README: all listed values are machine-learned estimates of what the stated method would give and should not be cited as calculations or measurements. Some random noise has been added.

We consider a Br dopant on an O site next to a Pd dopant on a Mg site (BrO–PdMg) in B1 magnesium monoxide, for which the surrogate HSE06 complex binding energy for neutral defects (energy released on pairing) is 2.5 eV.
For copper on the Mo sublattice and the V_S defect in adjacent positions in the 1L-MoS2 lattice, we find the surrogate HSE06 neutral complex binding energy to be 2.46 eV.
With exchange and correlation described by surrogate HSE06, the Eb for neutral pair from neutral constituents (positive = bound) for a N–B defect pair (N_O–B_i) in tetragonal GeO2 is 3.6 eV.
Note on As-site Sb neighboring a B interstitial in cubic BAs (F-43m): pairing energy for neutral pair from neutral constituents (energy released on pairing) with surrogate HSE06 is 0.30 eV.
The surrogate HSE06 result for the E_bind (energy released on pairing) for neutral defects of the (Mo_Be + Br_O) complex in wurtzite BeO (P63mc, No. 186) is -0.2 eV.
Turning to a pair made of Ga-site As and N-site As in alpha-GaN, the surrogate HSE06 Eb (positive if bound) for neutral defects amounts to 0.8 eV.
If surrogate HSE06 is used for the P_O–Sb_O complex in tetragonal SnO, the resulting pair binding energy (neutral pair from neutral constituents, energy cost of separating the pair) is about 0.58 eV.
Applied to the centre in 1L-MoS2 resulting from the capture of a single aluminum adatom by a vacancy on the Mo sublattice, surrogate HSE06 gives the neutral binding energy (referenced to the two isolated neutral defects, positive if pairing is favoured) as 5.35 eV.
